Machine-learned estimates follow: all values approximate what the named method would give, and none is a calculation or measurement. Some random noise has been added.

The binding energy of the complex (energy cost of separating the pair) for neutral pair from neutral constituents obtained with ML-predicted HSE06 for Fe on Ge's site next to In on Ge's site in diamond-cubic Ge (Fd-3m) is about 0.22 eV.
The ML-predicted HSE06 prediction for the binding energy E_b for neutral defects (energy released on pairing) of a vacancy of Cd next to P on Cd's site in zinc-blende CdTe (F-43m) is about 1.86 eV.
In the ML-predicted HSE06 description of interstitial W next to interstitial W in CaF2 (Fm-3m), the binding energy E_b (neutral defects, energy released on pairing) is 0.63 eV.
ML-predicted HSE06 predicts the binding energy Eb (positive means attraction) for neutral pair from neutral constituents for a tantalum–selenium defect pair (TaGa–SeAs) in CuAu-I ordered InGaAs2 (compositionally ordered alloy) to be 0.3 eV.
We consider a vacancy of Zn next to Re on Zn's site in zinc-blende ZnS (F-43m), for which the ML-predicted HSE06 pair binding energy (positive means attraction) for neutral pair from neutral constituents is 3.9 eV.
The table lists the ML-predicted HSE06 binding energy (positive if they attract) (between neutral defects) for the Br–vacancy complex (Br_Ge–V_Ge) in zinc-blende Si0.5Ge0.5 (F-43m, #216, long-range-ordered alloy) as 2.8 eV.
Turning to an overlayer of Pb(111) on Zr-terminated Zr2SnC(0001) (211 MAX structure) with N at a dose of 1.3e15 cm^-2 at the buried interface (remark: this method has passed no lab check, and failed one on pairs that react), the ML-predicted r2SCAN+rVV10 work of adhesion (energy per area to part the interface into relaxed surfaces, leaving the impurity where the energy is lower) amounts to 1.18 J/m2.
Density functional theory with ML-predicted HSE06 puts the binding energy (positive if they attract) (between neutral defects) for a complex of an oxygen vacancy and yttrium-site molybdenum (V_O–Mo_Y) in cubic Y₂O₃ (No. 206) at 1.0 eV.
ML-predicted HSE06 predicts the pairing energy (neutral defects, positive means attraction) for the Hf-Ni pair (Hf_{i}–Ni_{i}) in zinc-blende Si0.5Ge0.5 (chemically ordered alloy) to be 0.9 eV.
ML-predicted r2SCAN bulk-to-interface transfer energy (dopant energy at the best interface site minus that in the semiconductor) for the Ag interstitial at the interface of Si(111) with an overlayer of Pt2Ge (Fe2P type) (remark: an idealized interface): about -1.66 eV.
ML-predicted r2SCAN | Ni(001) on SiC(110) (zinc blende structure) with 12.1 atoms/nm² of O trapped beneath the film (remark: not checked against measurements) | relaxed work of separation | 2.24 J/m2
Within the ML-predicted HSE06 approximation, the pair binding strength (energy by which the neutral pair lies below its separate neutral constituents) for the nearest-neighbour configuration of a single Hf adatom and an adsorbed Cr atom in single-layer WS2 takes the value 3.0 eV.
ML-predicted HSE06 puts the binding energy (positive if they attract) (between neutral defects) for the Coᵢ–V_Mo center in 2H-MoS₂ at about 4.0 eV.
Within the ML-predicted r2SCAN approximation, the segregation energy (energy change on moving the dopant from inside the semiconductor to its most stable interface site) for Zr at an interstitial site in the interfacial region of ScPt/SiGe(100) (remark: an idealized interface) takes the value -1.8 eV.
[ML-predicted r2SCAN] The interfacial segregation energy (energy at the preferred interface site, taking the semiconductor interior as zero) for the Mg/Si(110) heterointerface hosting an interstitial Ta atom (remark: an idealized interface) is about -1.4 eV.
[ML-predicted HSE06] The pairing energy for neutral defects (positive if bound) for an O–Sb defect pair (O(i)–Sb(Te)) in zinc telluride (No. 216) is 1.20 eV.
Going by ML-predicted r2SCAN, the interfacial work of separation (both surfaces relaxed, impurity retained by the one that binds it more strongly) for a layer of Rh(111) on a substrate of IrO2(110) (rutile structure) with an amount of N equivalent to 0.40 ML sandwiched between them (remark: not checked against measurements) should be 0.99 J/m2.
